| Formula | Space group | System | Functional | Result |
|---|---|---|---|---|
| CoRuAlGe(110) surface | No. 216 | - | ML-BEEF-vdW, on RPBE's structures | ΔE_OOH* (BEEF-vdW) 2.99 eV |
| Pd$_5$Ag$_2$Ca(114) surface | No. 139 | - | ML-RPBE | RPBE E$_{ad}$(CO) -1.79 eV |
| Zr$_2$IrGa$_2$(110) surface | No. 127 | - | an ML model of the study of adsorption in HSE06+D4 (starting from r2SCAN's structures) | adsorption energy E$_{ads}$ of CH$_3$ calculated using HSE06 with the D4 dispersion correction -0.31 eV |
| Ga2GeTe | I-42d | (001) surface | ML-BEEF-vdW, on RPBE's structures | ΔE_OOH* (BEEF-vdW) 3.19 eV |
| ZnGa(11$\bar{2}$2) surface | No. 194 | - | ML-RPBE | RPBE adsorption energy of O 0.18 eV |
| ZrMoGa$_3$(010) surface | No. 7 | - | ML-RPBE | RPBE adsorption energy of O -1.16 eV |
| CdZn4Te5 | P3m1 | (11-20) surface | ML-RPBE | RPBE adsorption energy of O 1.72 eV |
| NbAuAl$_2$(103) surface | No. 123 | - | an ML model of the study of adsorption in HSE06+D4 (starting from r2SCAN's structures) | E$_{ads}$(O) from HSE06+D4 -1.98 eV |
| Bi$_2$SBr(0001) surface | No. 166 | - | an ML model of the study of adsorption in HSE06 (starting from r2SCAN's structures) | adsorption energy E$_{ads}$ of H$_2$O calculated with the HSE06 hybrid functional -0.18 eV |
| SrLaSi$_4$(102) surface | No. 119 | - | ML-DFT-r2SCAN | DFT-r2SCAN adsorption energy of atomic hydrogen -0.37 eV |
| ZnAl$_2$SnN$_4$(001) surface | No. 121 | - | ML-DFT-r2SCAN | r²SCAN adsorption energy of NH$_2$ -0.58 eV |
| LaCu6Si4 | P-6m2 | (20-21) surface | an ML model of the study of adsorption in HSE06 (starting from r2SCAN's structures) | adsorption energy E$_{ads}$ of CO calculated with the HSE06 hybrid functional -0.86 eV |
| WTi$_2$Bi$_3$(010) surface | No. 63 | - | ML-RPBE | RPBE adsorption energy of N -1.41 eV |
| CaCo(10$\bar{1}$4) surface | No. 166 | - | ML-DFT-r2SCAN | DFT-r2SCAN adsorption energy of atomic oxygen -2.50 eV |
| Zn$_2$Te$_2$O$_7$(01$\bar{2}$) surface | No. 1 | - | ML-DFT-r2SCAN | r²SCAN adsorption energy of CH$_3$ 0.34 eV |
| TcAgGe(10$\bar{1}$1) surface | No. 189 | - | ML-DFT-r2SCAN | DFT-r2SCAN adsorption energy of atomic hydrogen -0.67 eV |